{"formula": "V4Mo3Al", "sg": "R3m", "case": "(01-15) surface", "xc": "ML-DFT (r2SCAN)", "surface energy [J/m2]": 2.86}
{"formula": "(110) Ag2BeSnTe4 surface", "sg": "I-4", "case": "from the bulk band edges", "xc": "ML-r2SCAN+rVV10", "ionization potential [eV]": 5.33}
{"formula": "LaMg4Rh2", "sg": "P4_2/mnm", "xc": "ML-DFT (r2SCAN)", "plasma frequency [eV]": 3.86}
{"formula": "PAuSeS2", "sg": "R-3m", "xc": "ML-r2SCAN+rVV10", "bulk modulus [GPa]": 30.0}
{"formula": "Ru2Ge3", "sg": "Pbcn", "case": "Al on Ge's site", "xc": "ML-DD-RSH-CAM", "remark": "further charges may be stable", "transition level above valence band (0/-1) [eV]": 0.00}
{"formula": "Cd2GeSiP4", "sg": "I-4", "case": "(100) surface, from the bulk band edges", "xc": "ML-r2SCAN+rVV10", "ionization potential [eV]": 5.57}
{"formula": "Zr3InSc3", "sg": "C2/m", "xc": "ML-DFT (r2SCAN)", "formation energy [eV/atom]": -0.13}
{"formula": "amorphous Sr69Sc23S8 oxide", "xc": "an ML model of a learned potential", "density [g/cm³]": 4.15}
{"formula": "Ac6Si2Au7S8", "sg": "P-3m1", "xc": "ML-DFT (r2SCAN)", "predicted band gap [eV]": 0.00}
{"formula": "CaRh2C2", "sg": "I4/mmm", "xc": "ML-DFT (r2SCAN)", "plasma frequency [eV]": 4.00}
{"formula": "amorphous Ge26Sb11Se63", "xc": "an ML model of a learned potential", "density [g/cm³]": 4.39}
{"formula": "TiV5Sn4Pd", "sg": "C2/c", "case": "(20-1) surface", "xc": "ML-DFT (r2SCAN)", "work function [eV]": 4.39}
{"formula": "Rb2PdBr4Cl2", "sg": "I4/mmm", "xc": "ML-r2SCAN+rVV10", "predicted band gap [eV]": 0.69}
{"formula": "W51Hf38Al11 metallic glass (at.%)", "xc": "ML-DFT (r2SCAN)", "remark": "a learned potential made the glass", "density [g/cm³]": 14.98}
{"formula": "scandium(III) telluride", "sg": "Fddd", "case": "Br interstitial (Br_i)", "xc": "an ML model of the study of a defect (r2SCAN+rVV10, against HSE06's band edges)", "remark": "further charges may be stable", "defect's formation energy in mid-gap, under the growth that favours it [eV]": 2.25}
{"formula": "strontium gallate", "sg": "P2_1/c", "case": "Eu atom occupying a Sr lattice site (EuSr)", "xc": "ML-hybrid DFT (HSE06)", "remark": "further charges may be stable", "transition level above valence band (+1/0) [eV]": 2.81}